A fitted model's guesses for possibly hypothetical materials (not calculations)

* Ni₂LaGeSb in P2₁/m, No. 11: ML-r2SCAN meta-GGA Im ε_inter at ħω = 1 eV 21.3
* CsAsF6 in R-3: ML-r2SCAN meta-GGA phonon free energy at 600 K -111 meV/atom